# Learned estimates of DFT results for possibly hypothetical materials

ML-r²SCAN+rVV10 predicts that the (001) surface of Sc4Sn14Se11S9 (P-1) has a surface energy of 0.28 J/m².
ML-r2SCAN predicts that the Cu2Au(101) surface (I4/mmm) has a surface energy of 1.36 J/m².
ML-r2SCAN gives the (131) surface of Mg5Al2Au (Fmmm) a surface energy of 0.78 J/m².
ML-r2SCAN gives the Mg9ScZr8N18(40-1) surface (C2/m) a surface energy of 1.27 J/m².
ML-r2SCAN gives the NaCaSb(101) surface (P4/nmm) a surface energy of 0.48 J/m².
ML-r²SCAN+rVV10 gives the CaY2HfTe6(010) surface (C2/m) a surface energy of 0.53 J/m².
ML-r2SCAN gives the (111) surface of Na2TlInS4 (P2/m) a surface energy of 0.32 J/m².
ML-r²SCAN+U+rVV10 predicts that the YCrO4F(010) surface (P21/c) has a surface energy of 0.58 J/m².
ML-r2SCAN gives the Co2PPd6S(001) surface (P4/nmm) a surface energy of 0.83 J/m².
ML-r2SCAN gives the Y3Zn9In2(001) surface (Immm) a surface energy of 1.20 J/m².
ML-r2SCAN gives the CaZn15Br6O4F18(20-1) surface (C2/c) a surface energy of 0.38 J/m².
ML-r²SCAN+rVV10 gives the Ni2CuTe6(0001) surface (P-31m) a surface energy of 0.37 J/m².